{"compound": "Sr2YbTaO6", "space_group": "P21/c", "method": "ML-r2SCAN", "mh* [m₀]": 7.3}
{"compound": "Y6MnGe2S14", "space_group": "P3", "method": "ML-r2SCAN", "mh* [m₀]": 7.5}
{"compound": "Pm2AlPSe4S3", "space_group": "Pbcn", "method": "ML-r2SCAN", "mh* [m₀]": 1.47}
{"compound": "SnPbSe2O6", "space_group": "Cm", "method": "ML-r2SCAN", "mh* [m₀]": 2.40}
{"compound": "C9H7AgBaF4N7", "space_group": "P21/m", "method": "ML-r2SCAN+rVV10", "mh* [m₀]": 7.1}
{"compound": "C2H8CaO6P2", "space_group": "C2/c", "method": "ML-r2SCAN+rVV10", "mh* [m₀]": 7.7}
{"compound": "CsAgCaCl4", "space_group": "P21/m", "method": "ML-r2SCAN+rVV10", "mh* [m₀]": 2.58}
{"compound": "RaNb3O7N", "space_group": "Cm", "method": "ML-r2SCAN", "mh* [m₀]": 3.9}